Surrogate-model predictions

crystal; symmetry; case; method; result
wurtzite GaN; P6_3mc, hexagonal; O–Li complex (O_{N}–Li_{i}); estimated HSE06 hybrid DFT; binding energy Eb (Fermi energy at the conduction band edge, energy released on pairing) -0.33 eV
monoclinic HfO2; -; P–W complex (P_{Hf}–W_{Hf}); surrogate HSE06 hybrid DFT; binding energy Eb (neutral defects, energy released on pairing) 0.4 eV
4H-SiC; P63mc; Co on Si's site next to Si on C's site; ML-estimated HSE06 hybrid DFT; binding energy Eb (Co_{Si}[2-] + Si_{C}[0] -> (Co_{Si}–Si_{C})[2-], energy released on pairing) 0.35 eV
diamond cubic Si; Fd-3m, cubic; Cd–Se complex (Cd_{Si}–Se_{Si}); ML-predicted HSE06 hybrid DFT; binding energy Eb (neutral defects, energy released on pairing) 2.75 eV
alpha-Al2O3; R-3c; Fe on Al's site next to Hf on Al's site; estimated HSE06 hybrid DFT; binding energy Eb (neutral defects, energy released on pairing) 3.53 eV